These calculated values have been blurred a little, so none is exact

According to approximate hybrid DFT (HSE06), a defect pair of a Cl dopant on an O site and an Y dopant on an Al site (Cl_O–Y_Al) in alpha-Al2O3 has a charge-state transition level (2+/1+) under the CBM of 7.49 eV.